compound; symmetry; system; theory; remark; result
Sr₄Ti₁₁O₂₆; P1; -; ML-r²SCAN; without LO-TO splitting; highest Γ-point phonon frequency 865 cm⁻¹
bilayer ZnC4H2O4(H2O)2; -; -; ML-r2SCAN+rVV10; this method failed a lab check; separation work 0.62 J m-2
Rb₃SbO₄; R3c; -; ML-HSE; -; optical dielectric constant 2.5
NaAu₂AsO₄; P1; -; ML-HSE; -; predicted band gap 2.0 eV
amorphous germanium-silicon-antimony-selenium-sulfur (26 at.% Ge, 6 at.% Si, 6 at.% Sb, 14 at.% Se and 48 at.% S); -; -; an ML model of a learned potential; -; density ρ 3.2 g/cm3
amorphous germanium-silicon-antimony-selenium (9 at.% Ge, 12 at.% Si, 22 at.% Sb and 57 at.% Se); -; -; ML-r2SCAN+D3; a learned potential made the glass; E_form -0.2 eV per atom
K₃LaSb₂O₆; P3̄m1; Fe-on-K substitution (Fe_K), at the allowed chemical potentials that minimize its formation energy; ML-r2SCAN+rVV10 with HSE06 band edges; further charges may be stable; formation energy with the Fermi level at midgap 2.1 eV
Fr₂PbF₆; I4̄2m; -; ML-r²SCAN; -; predicted band gap 3.8 eV
NiIn5S8; Pnma; -; ML-r²SCAN; -; K0 67 GPa
Ca2S3AsO8; R-3m; -; ML-r2SCAN+U; -; ΔEf -1.9 eV per atom
K3SbBr4O13; P3m1; (01-12) surface; ML-DFT-LDA; -; E_vac − E_VBM 6.6 eV
CaNi₄Ga; F4̄3m; (100) facet; ML-RPBE; -; N adsorption energy (RPBE) -0.2 eV
HoLa₂Cu₂Cr₄; Cmmm; -; ML-r²SCAN; -; modulus of rigidity 28 GPa
MgIn₂O₄; Fd3̄m; neutral vacant O site (Va_O), O-rich growth conditions; ML-r²SCAN; -; formation energy 4.8 eV
β-Al0.5Ga1.5O3/β-AlIn0.5Ga0.5O3 on β-Al0.75In0.5Ga0.75O3(−201); -; -; an ML model of a dielectric-dependent hybrid+SOC; this method failed a lab check; conduction band offset (β-AlIn₀.₅Ga₀.₅O₃ relative to β-Al₀.₅Ga₁.₅O₃) 0.1 eV
La₃Ti₇Al₇Zn₁₄Rh₂₅; P321; (022̄1) facet; ML-r²SCAN; -; surface energy γ 1.8 J m-2
TiCu2Al on GaN(0001); -; -; ML-r²SCAN; -; interface energy E_int 0.9 J m-2
Ni₁₂Sn₃As; P4/mmm; -; ML-r²SCAN; -; ΔEf -0.1 eV per atom
Fm-3m KI(110) on R-3m KErTe2(10-11), fit 2; -; -; ML-r2SCAN+rVV10 with HSE06 band edges; 4f levels left out; valence band offset (KI relative to KErTe₂) -1.8 eV
HoOBr; Pmmn; vacant Ho site (Va_Ho); ML-HSE; "further charges may be stable; 4f levels left out"; (0/1−) level relative to the valence band maximum 1.3 eV
DyY₂Th₉Se₈S₄; P3m1; -; ML-r2SCAN+rVV10; -; modulus of rigidity 41 GPa
Sr₁₅Bi₂B₃Sb₅O₁₅; P1̄; -; ML-r2SCAN+rVV10; without LO-TO splitting; highest Γ-point phonon frequency 1378 cm⁻¹
PtSe₂ monolayer in contact with PdBi₂; -; -; ML-r2SCAN+rVV10 with HSE06 band edges; this method failed a lab check; n-type barrier height 0.6 eV
InGaAs (In content 12.5%)/InGaP (In content 50%) grown on GaAs(001); -; -; ML-HSE06+SOC; this method failed a lab check; valence band offset (In₀.₁₂₅Ga₀.₈₇₅As relative to In₀.₅Ga₀.₅P) 0.5 eV